Machine-learning estimates, not calculations

cubic Y2O3 [Ia-3], vacancy of Y next to interstitial Cu / ML-hybrid DFT (HSE06) (remark: shallow levels aren't counted) / transition level above valence band (+2/0) 0.94 eV
A-La2O3, Hf on the La site next to interstitial Be / estimated hybrid DFT (HSE06) / binding energy (positive if they attract) (Hf_La(+1) + Be_i(+2) → Hf_La–Be_i(+3)) 0.31 eV
monoclinic ZrO2 [P21/c], B on Zr's site next to N on O's site / ML-predicted hybrid DFT (HSE06) / binding energy (positive if they attract) (B_Zr(+1) + N_O(+5) → B_Zr–N_O(+6)) 3.64 eV
4H-SiC [P63mc], Mg on C's site next to P on C's site / ML-hybrid DFT (HSE06) / binding energy (positive if they attract) (Fermi level at the conduction band's bottom) 0.7 eV
BeO [No. 186], interstitial S (S_i) diffusion, wurtzite, q=+2 / ML-predicted DFT (r2SCAN) / migration barrier 1.78 eV
diamond cubic Si, Ag on a lattice site next to Ga on a lattice site / surrogate hybrid DFT (HSE06) / binding energy (positive if they attract) (Fermi level at the conduction band's bottom) 0.29 eV
zinc-blende ZnSe [F-43m], Ga on Se's site next to interstitial H / ML-hybrid DFT (HSE06) (remark: shallow levels aren't counted) / transition level above valence band (+2/+1) 0.27 eV
zinc-blende AlAs, Ag on the Al site next to Se on the As site / surrogate hybrid DFT (HSE06) (remark: shallow levels aren't counted) / transition level above valence band (+1/0) 0.18 eV
zinc-blende GaSb [No. 216], O on the Sb site next to O on the Sb site / estimated hybrid DFT (HSE06) / binding energy (positive if they attract) (Fermi level at the valence band's top) 0.38 eV
diamond (C), Be on a lattice site next to Bi on a lattice site / surrogate hybrid DFT (HSE06) / binding energy (positive if they attract) (Be_C(0) + Bi_C(+1) → Be_C–Bi_C(+1)) 5.45 eV
wurtzite GaN, Li on the Ga site next to interstitial Cu / ML-hybrid DFT (HSE06) (remark: shallow levels aren't counted) / transition level above valence band (+1/0) 0.61 eV
FOY [No. 166], interstitial Br (Br_i) diffusion, rhombohedral, q=+3 / ML-estimated hybrid DFT (HSE06) / migration barrier 1.89 eV